However they are worded, all statements below give machine-learned estimates of the named method's results, not calculations or measurements. Some random noise has been added.

Within the surrogate HSE approximation, the pair binding energy (neutral pair from neutral constituents, isolated defects minus complex) for Ru on Ga's site next to interstitial Ni in wurtzite GaN (P63mc) takes the value 1.57 eV.
When the As_{O}–Sb_{O} complex in bixbyite In2O3 is treated with surrogate HSE, the binding energy of the complex (neutral pair from neutral constituents, energy cost of separating the pair) is 0.07 eV.
In surrogate HSE, the association energy for neutral defects (isolated defects minus complex) associated with the V_O–Br_O complex in α-quartz GeO₂ is 1.4 eV.
Applied to a pair made of interstitial tantalum and a native oxygen interstitial (Ta_i–O_i) in monoclinic InGaZnO4 (IGZO) (P2/m, ordered arrangement of the alloy atoms), surrogate HSE gives the binding energy (positive if they attract) (between neutral defects) as 4.48 eV.
If you need the pairing energy (positive means attraction) for neutral pair from neutral constituents for the molybdenum-antimony pair (Mo$_\text{i}$–Sb$_\text{B}$) in zinc-blende boron nitride, surrogate HSE gives -0.6 eV.
